Estimates, from a fitted model

Columns: ML-estimated elastic constant C11 [gigapascals]; ML-estimated thermal conductivity κ [W/m·K]
Mn2.43Fe0.47Ca0.12Al1.98Si2.25Sn0.75O12: 270, 3.05
Al₀.₉AsGa₀.₁: 110, 22.4
Ti₀.₈V₀.₂: 140, 14.0
La₀.₉₂Y₀.₀₈Ru₄Sb₁₂: 180, 2.24
In₀.₈₉Tl₀.₁₁N: 210, 19.8
Ar0.6Ba0.4 (Fm-3m): 18, 4.76
Cs₀.₀₃Rb₀.₉₇MnF₃: 120, 2.62
PrB₁.₁₇₄Ge₄.₆₉₆: 140, 12.4